Approximate values: calculated results with some random noise added.

In this work, the valence band offset of WSe2 with respect to PtSTe for the PtSTe/WSe2 vdW heterojunction (remark: this method failed a lab check: barrier for holes) at the approximate r²SCAN+rVV10 with HSE06 band edges level is about 0.14 eV.
Next is the HfSe3/WTeSe vdW heterojunction (remark: this method failed a lab check: barrier for holes), where approximate r²SCAN+rVV10 with HSE06 band edges puts the valence band offset of WTeSe with respect to HfSe3 at -0.1 eV.
What does approximate HSE06 give for the pair binding energy (neutral pair from neutral constituents, positive means attraction) of the Mg–Sn complex (Mg_Ga–Sn_Ga) in β-gallia (C2/m)? 3.58 eV.
Property: pair binding energy ((v_O–v_Ti) (q = +2) formed from v_O (q = +2) + v_Ti (q = 0), positive means attraction); system: the vacancy–vacancy complex (v_O–v_Ti) in tetragonal strontium titanium oxide (I4/mcm) (remark: sensitive to the host's soft mode; the perfect host can distort, which the reference lacks; the host may rearrange around v_O–v_Ti(+2); a lower state of v_O–v_Ti(+2) may be missing; the host may rearrange around v_Ti(0); v_Ti can rearrange into a lower defect); approximate HSE06 value: 1.09 eV.
Checked the approximate r2SCAN migration barrier within the (0 0 1) plane for Co hopping between interstitial positions in hexagonal boron nitride (P63/mmc, +1 charge state, unpaired electrons: 2) and got about 0.70 eV.
The table lists the approximate HSE06 dopant energy at the interface relative to that in bulk Si0.5Ge0.5 for Si0.5Ge0.5 on (001) Si with S substitution for either Ge or Si at the interface (incorporated dose: 1.69x10^14 at/cm2) (remark: the alloy is an ordered stand-in) as about -0.03 eV.
Density functional theory with approximate r²SCAN with hybrid band edges puts the valence band offset (barrier for holes) for Ta0.9Ca0.1O2.35/GaN (remark: a learned potential made the glass) at about 1.2 eV.
Note on the Ge0.625Si0.375/Ge heterojunction, coherently strained to (110)-oriented Ge: valence band offset of Si0.375Ge0.625 with respect to Ge with approximate HSE06 + spin-orbit coupling is about -0.06 eV.
Method: approximate r²SCAN+rVV10; property: interface separation energy; structure: a film of AlSb(110) on XeF2(101); value: about 2.33 J/m^2.
For the pair binding energy (neutral pair from neutral constituents, positive means attraction) for the C–Ca complex (C_N–Ca_Al) in wurtzite aluminium nitride (P63mc), the approximate HSE06 value is about 1.0 eV.
Result for vacancy-mediated Sb diffusion on the C sublattice in diamond-cubic carbon (Fd-3m, -1 charge state) (remark: r2SCAN's barrier changed by -0.91 eV from the smaller supercell to the larger, so it may not be converged in the cell's size), approximate HSE06 level, highest transition state energy for dopant hopping: 10.0 eV.
When the vacancy–H complex (v_Si–H_i) in zircon-type hafnium(IV) silicate (remark: v_Si(-4) may not be converged; v_Si can rearrange into a lower defect) is treated with approximate HSE06, the pair binding energy (n-type limit, E_F = E_c, positive means attraction) is about -0.67 eV.
At the approximate r²SCAN+rVV10 with HSE06 band edges level, the valence band offset of TmNiSb with respect to AlP for the TmNiSb(110)/AlP(110) heterointerface (remark: 4f levels left out) is 1.66 eV.
Evaluating the pair binding energy (Fermi level at the host's own trapped hole's level, positive means attraction) for the Si–vacancy complex (Si_Hf–v_Hf) in ordered Hf0.5Zr0.5O2 (Pc, compositionally ordered alloy) (remark: Si_Hf–v_Hf(+1) can rearrange into a lower defect; the host may rearrange around Si_Hf–v_Hf(+1); a lower state of Si_Hf–v_Hf(+1) may be missing; v_Hf(0) can rearrange into a lower defect; the host may rearrange around v_Hf(0); v_Hf can rearrange into a lower defect) with approximate HSE06 gives about 1.05 eV.
For Mo hopping between interstitial positions in θ-aluminium oxide (C2/m, +2 charge state, unpaired electrons: 2), we find the approximate HSE06 E_mig along [0 1 0] to be 0.86 eV.
Applied to the Li–H complex (Li_Zn–H_i) in indium gallium zinc oxide (P2/m, compositionally ordered alloy), approximate HSE06 gives the pair binding energy ((Li_Zn–H_i) (q = +1) formed from Li_Zn (q = 0) + H_i (q = +1), positive means attraction) as 0.33 eV.
The table lists the approximate r²SCAN+rVV10 with HSE06 band edges Φ_Bn for the NiSb(10-10)/GeAsSe(001) interface (remark: this method failed a lab check: a barrier's change between two metals on one substrate) as about 1.2 eV.
Note that the approximate HSE06 transition level ε(+/-) measured from the VBM for the P–O complex (P_Si–O_i) in 4H-carborundum is 2.5 eV.
